Estimated by a model fitted to DFT

compound; method; remark; W_sep [J/m2]
CsPbBr₃ (100) [Pm3̄m] grown on BaZrO₃ (100) [Pm3̄m]; estimated r2SCAN+rVV10; -; 1.05
ThRh₃ (111) [Pm3̄m] grown on ThN (111) [Fm3̄m]; estimated r2SCAN+rVV10; -; 3.9
NiAl(110) on GeO2(101) (rutile structure); estimated r2SCAN+rVV10; this method failed a lab check: a work of adhesion's change between two substrates; 2.22
Mg₂SiO₄ (100) [Pnma] grown on Sr₃P₄ (010) [Fdd2]; estimated r2SCAN+rVV10; -; 0.94
ScAuSn (110) [F4̄3m] grown on InSb (100) [F4̄3m]; estimated r2SCAN+rVV10; -; 1.41
CaH₂ (001) [Pnma] grown on AlN (101̄0) [P6₃mc]; estimated r2SCAN+rVV10; -; 1.6
TiC (100) [Fm3̄m] grown on NdMg₂ (111) [Fd3̄m]; estimated r2SCAN+rVV10; -; 2.22
Ru₂B₃ (101̄0) [P6₃/mmc] grown on MgF₂ (110) [P4₂/mnm]; estimated r2SCAN+rVV10; this method failed a lab check: work of separation; 0.78
Fd-3m CoAl2O4(111) on Cmc21 Zn2PN3(100); estimated r2SCAN+rVV10; -; 1.27
HfB₂ (0001) [P6/mmm] grown on InP (111)B [F4̄3m]; estimated r2SCAN+rVV10; this method failed a lab check: work of separation; 3.61
TbHg (100) [Pm3̄m] grown on Cs₂ZrCl₆ (100) [Fm3̄m]; estimated r2SCAN+rVV10; this method failed a lab check: work of separation; 0.48
Pt (111) [Fm3̄m] grown on MgCl₂ (0001) [P3̄m1]; estimated r2SCAN+rVV10; this method failed a lab check: work of separation; 0.37
ZrB₂ (0001) [P6/mmm] grown on BP (110) [F4̄3m]; estimated r2SCAN+rVV10; this method failed a lab check: work of separation; 3.75
C2/m Sr2Ru3O10(100) on P63/mmc MoS2(0001); estimated r2SCAN+rVV10; this method failed a lab check: work of separation; 0.39
Hf₂Ge (112) [I4/mcm] grown on PrHg (111) [Pm3̄m]; estimated r2SCAN+rVV10; -; 2.73
PtSi (101) [Pnma] grown on TaP (103) [I4₁md]; estimated r2SCAN+rVV10; -; 2.06
NiSb (101̄1) [P6₃/mmc] grown on Li₃N (112̄0) [P6/mmm]; estimated r2SCAN+rVV10; this method failed a lab check: work of separation; 2.26
NdZn (100) [Pm3̄m] grown on Pb (100) [Fm3̄m]; estimated r2SCAN+rVV10; -; 2.05
I-42m Cu2HgSiTe4(001) on Fm-3m CaSe(100); estimated r2SCAN+rVV10; -; 0.62
CuAu (101) [P4/mmm] grown on Cu₂CdSnS₄ (001) [I4̄2m]; estimated r2SCAN+rVV10; this method failed a lab check: work of separation; 0.95
RuGe (100) [P2₁3] grown on ZnSb₂O₆ (100) [P4₂/mnm]; estimated r2SCAN+rVV10; -; 1.79
Fm-3m ScAs(100) on Cmcm ZrGe2(001); estimated r2SCAN+rVV10; -; 1.44
Fm-3m Co2MnSi(110) on Fm-3m Au(111); estimated r2SCAN+rVV10; -; 2.85
Cr₅B₃ (101) [I4/mcm] grown on NdCd (100) [Pm3̄m]; estimated r2SCAN+rVV10; -; 3.91